ScV2Ni2 (space group I4/mmm) / ML-r2SCAN (remark: probably metallic, and in good metals electrons carry most of the heat) / minimum lattice thermal conductivity 1.12 W/m-K
AuPd3Sn2CuScN2 (space group P1) / ML-r2SCAN (remark: probably metallic, and in good metals electrons carry most of the heat) / minimum lattice thermal conductivity 0.726 W/m-K
Zr2Co2Si2C (space group C2/m) / ML-r2SCAN (remark: probably metallic, and in good metals electrons carry most of the heat) / minimum lattice thermal conductivity 1.54 W/m-K
ZnRuMg4 (space group F-43m) / ML-r2SCAN (remark: probably metallic, and in good metals electrons carry most of the heat) / minimum lattice thermal conductivity 0.89 W/m-K
ordered Hf0.125Zr0.125Ti0.75Si (space group P4) / ML-r2SCAN (remark: probably metallic, and in good metals electrons carry most of the heat) / minimum lattice thermal conductivity 1.47 W/m-K
C22H34MnN6O12 (space group P-1) / ML-r2SCAN / minimum lattice thermal conductivity 1.22 W/m-K
Ni8Zr3Ge (space group R3m) / ML-r2SCAN (remark: probably metallic, and in good metals electrons carry most of the heat) / minimum lattice thermal conductivity 1.13 W/m-K
KBiWMoO8 (space group I-4) / ML-r2SCAN+rVV10 / minimum lattice thermal conductivity 0.779 W/m-K